Learned estimates of DFT results:

* amorphous tellurium-selenium (74 at.% Te and 26 at.% Se): an ML model of a learned potential mass density ρm 5.52 g/cm3
* amorphous Sc-doped GeO2 (13 cation % Sc): an ML model of a learned potential mass density ρm 3.29 g/cm3
* amorphous gallium-antimony-tellurium-sulfur (19 at.% Ga, 5 at.% Sb, 58 at.% Te and 18 at.% S): an ML model of a learned potential mass density ρm 5.15 g/cm3
* amorphous germanium-silicon-selenium-sulfur (14 at.% Ge, 17 at.% Si, 50 at.% Se and 19 at.% S): an ML model of a learned potential mass density ρm 3.03 g/cm3
* a-Si-Al-Mg-O (cation ratio Si:Al:Mg = 35:33:32): an ML model of a learned potential mass density ρm 2.65 g/cm3
* amorphous gallium-silicon-arsenic-tellurium-selenium (10 at.% Ga, 19 at.% Si, 15 at.% As, 45 at.% Te and 11 at.% Se): an ML model of a learned potential mass density ρm 4.50 g/cm3
* amorphous arsenic-tellurium-selenium (24 at.% As, 55 at.% Te and 21 at.% Se): an ML model of a learned potential mass density ρm 5.23 g/cm3
* amorphous indium-germanium-arsenic-selenium (15 at.% In, 31 at.% Ge, 8 at.% As and 46 at.% Se): an ML model of a learned potential mass density ρm 4.92 g/cm3
* a-Te-Al-O (cation ratio Te:Al = 64:36): an ML model of a learned potential mass density ρm 4.14 g/cm3
* a-Ta-Al-La-O (cation ratio Ta:Al:La = 40:38:22): an ML model of a learned potential mass density ρm 6.05 g/cm3
* amorphous gallium-germanium-silicon-antimony-sulfur (16 at.% Ga, 26 at.% Ge, 4 at.% Si, 8 at.% Sb and 46 at.% S): an ML model of a learned potential mass density ρm 3.71 g/cm3
* amorphous Al83Se17 oxide: an ML model of a learned potential mass density ρm 3.21 g/cm3
* amorphous Al/Mg-doped SiO2 (14 cation % Al and 6 cation % Mg): an ML model of a learned potential mass density ρm 2.26 g/cm3
* a-Si-Lu-Al-O (cation ratio Si:Lu:Al = 73:21:6): an ML model of a learned potential mass density ρm 3.01 g/cm3
* amorphous Mg/Y-doped Al2O3 (8 cation % Mg and 4 cation % Y): an ML model of a learned potential mass density ρm 3.04 g/cm3
* a-Ge29.3Mg8.7O51.5N10.5: an ML model of a learned potential mass density ρm 3.64 g/cm3
* amorphous As75Al25 oxide: an ML model of a learned potential mass density ρm 3.30 g/cm3
* a-(La0.47Y0.41Al0.12)2O3: an ML model of a learned potential mass density ρm 5.29 g/cm3
* amorphous antimony-selenium-sulfur (7 at.% Sb, 43 at.% Se and 50 at.% S): an ML model of a learned potential mass density ρm 3.29 g/cm3
* amorphous Ti47Al25Ta18As10 oxide: an ML model of a learned potential mass density ρm 4.60 g/cm3
* a-Si23.6Sc13.8Ti2O38.2N22.4: an ML model of a learned potential mass density ρm 3.09 g/cm3
* amorphous silicon-tellurium-selenium (7 at.% Si, 67 at.% Te and 26 at.% Se): an ML model of a learned potential mass density ρm 5.16 g/cm3
* amorphous Sb85Al15 oxide: an ML model of a learned potential mass density ρm 4.26 g/cm3
* a-Ta20.7Si12.2O49N18.1: an ML model of a learned potential mass density ρm 5.69 g/cm3
* amorphous Mg/Sr-doped SiO2 (15 cation % Mg and 9 cation % Sr): an ML model of a learned potential mass density ρm 2.52 g/cm3
* amorphous Al39Ta33Y28 oxide: an ML model of a learned potential mass density ρm 5.61 g/cm3
* amorphous barium-silicon-antimony-sulfur (21 at.% Ba, 28 at.% Si, 19 at.% Sb and 32 at.% S): an ML model of a learned potential mass density ρm 4.18 g/cm3
* amorphous germanium-silicon-antimony-tellurium (13 at.% Ge, 6 at.% Si, 12 at.% Sb and 69 at.% Te): an ML model of a learned potential mass density ρm 5.40 g/cm3
* amorphous Ge12S56Se32: an ML model of a learned potential mass density ρm 2.85 g/cm3
* a-Ge21.5Y12.9Sc3.4O51.6N10.6: an ML model of a learned potential mass density ρm 4.44 g/cm3
* amorphous S44Sb56: an ML model of a learned potential mass density ρm 4.78 g/cm3
* a-Si-Y-Al-O (cation ratio Si:Y:Al = 49:41:10): an ML model of a learned potential mass density ρm 3.60 g/cm3